Estimates for ideal, clean interfaces

Fm-3m Al(100) with a Pm-3n Nb₃Ge(100) overlayer / ML-predicted r2SCAN+rVV10 / ideal work of separation: 3.85 J/m^2
C2/c Pd₅B₂(201) with a Pmmn Cu₃Al(100) overlayer / ML-predicted r2SCAN+rVV10 / ideal work of separation: 3.16 J/m^2
Pm-3m ThTe(110) with a Cmcm ScGe(010) overlayer / ML-predicted r2SCAN+rVV10 / ideal work of separation: 1.68 J/m^2
NaF(110) (rock salt type)–Co(0001) interface / ML-predicted r2SCAN+rVV10 (remark: this method failed a lab check: a work of adhesion's change between two substrates) / ideal work of separation: 0.54 J/m^2
P42/mnm IrO2(101) on Pm-3m LaZn(111) / ML-predicted r2SCAN+rVV10 / ideal work of separation: 4.36 J/m^2
R-3m PtCoO₂(0001) with a Pm-3m PrCd(111) overlayer / ML-predicted r2SCAN+rVV10 / ideal work of separation: 4.72 J/m^2
P63/mmc Sr(10-10) on I4/mcm BaTe2(100) / ML-predicted r2SCAN+rVV10 (remark: this method failed a lab check: work of separation) / ideal work of separation: 2.4 J/m^2
P-3m1 Ag₂F(10-10) with a Pm-3m ZrRu(100) overlayer / ML-predicted r2SCAN+rVV10 / ideal work of separation: 3.81 J/m^2
P-3m1 Ag2F(10-10) on P-3m1 Ag2BaS2(10-11) / ML-predicted r2SCAN+rVV10 (remark: this method failed a lab check: work of separation) / ideal work of separation: 1.03 J/m^2
Immm CsS(010) with a Pnnm OsP₂(001) overlayer / ML-predicted r2SCAN+rVV10 / ideal work of separation: 1.01 J/m^2
I-42d CuInSe₂(101) with a P4/mmm MnGa(001) overlayer / ML-predicted r2SCAN+rVV10 (remark: this method failed a lab check: work of separation) / ideal work of separation: 2.1 J/m^2
P-3m1 HfS₂(0001) with an I4₁/amd YVO₄(100) overlayer / ML-predicted r2SCAN+rVV10 / ideal work of separation: 0.34 J/m^2
Pm-3m SrTiO₃(100) with a Fm-3m KH(110) overlayer / ML-predicted r2SCAN+rVV10 / ideal work of separation: 1.37 J/m^2
R-3 Mo3Te4(10-11) on Fd-3m Bi2Ir2O7(100) / ML-predicted r2SCAN+rVV10 / ideal work of separation: 1.11 J/m^2
I4₁/amd Sn(110) with a Pm-3m Cu₃Au(110) overlayer / ML-predicted r2SCAN+rVV10 / ideal work of separation: 2.12 J/m^2
F-43m InAs(110) with a P6₃/mmc Ti₂GaN(10-10) overlayer / ML-predicted r2SCAN+rVV10 (remark: this method failed a lab check: work of separation) / ideal work of separation: 1.02 J/m^2